Estimates, from a fitted model

For each compound: ML-estimated Debye temperature Θ_D [K]; ML-estimated bulk modulus B [GPa]; ML-estimated Young's modulus [GPa]
Rh2Pb: 213 161 131
Nb0.93Hf0.07: 255 169 86
K2Ce2FeSiP2O12: 419 85 103
YCo2Si9: 604 132 220
SnGeCl: 208 33.6 39.6
Y0.5Ta0.5: 221 85 98
Ru2CoC: 410 292 291
Dy3Co2Ge4 [C2/m, No. 12]: 321 105 146
Ni0.0475Pd0.0025ZrTe3: 184 40.9 49.0
Nb0.76N0.24: 390 231 263
Ge8Ir4OsAu5: 200 161 123
Ca2Ag6P5: 230 71 86
Lu0.8Sc0.2MnSi: 358 112 168
Ti2BAs3O12: 442 61 97
MnBPt: 347 180 202
YCu2B2Te2O4: 256 53 62